H4Lu2O2Sr [No. 139] by ML-r2SCAN, averaged at 300 K, over all directions -> direction-averaged hole mass 0.47 m_e
As3Ge3Sc9Se11Te [No. 214] by ML-HSE06 with spin-orbit coupling where it matters, averaged at 300 K, over all directions -> direction-averaged hole mass from HSE06 0.60 m_e
C13H12N4O2 [No. 2] by ML-r2SCAN+rVV10 -> effective mass of a hole (m*_h) 8.6 m_e
AsK2Se2 [No. 19] by ML-r2SCAN+rVV10 -> effective mass of a hole (m*_h) 4.0 m_e
BaF6LiSc [No. 163] by ML-r²SCAN -> effective mass of a hole (m*_h) 11.7 m_e
GdSb3Sr3 [No. 9] by ML-HSE06 with spin-orbit coupling where it matters, averaged at 300 K, over all directions -> direction-averaged hole mass from HSE06 0.34 m_e
As2SrZn2 [No. 164] by ML-r²SCAN -> effective mass of a hole (m*_h) 0.34 m_e
Cs2GeIS4Sb [No. 8] by ML-HSE06 with spin-orbit coupling where it matters, averaged at 300 K, over all directions -> direction-averaged hole mass from HSE06 1.96 m_e
Ag2Cl4Hg [No. 2] by an ML model of a calculation of effective masses (r2SCAN on HSE06's structure, without spin-orbit coupling) -> direction-averaged hole mass 3.00 m_e
ordered GeSe0.25Te0.75 [No. 6] by ML-r2SCAN+rVV10 -> effective mass of a hole (m*_h) 0.199 m_e
cesium hexachlorobismuthate(III) (Cs3BiCl6) [No. 15] by ML-r2SCAN+rVV10 -> effective mass of a hole (m*_h) 6.4 m_e
KTi6Ga4O20 [P-1] by ML-r2SCAN+U -> effective mass of a hole (m*_h) 5.4 m_e
AsCaP [No. 9] by ML-r²SCAN -> effective mass of a hole (m*_h) 0.63 m_e
La2Se5Th [No. 62] by ML-r2SCAN+rVV10 -> effective mass of a hole (m*_h) 0.75 m_e
Na3(TeO3)(OH) [P21/m] by ML-r2SCAN+rVV10 -> effective mass of a hole (m*_h) 4.7 m_e
ordered GeTe0.25S0.75 [No. 146] by ML-r2SCAN+rVV10 -> effective mass of a hole (m*_h) 0.65 m_e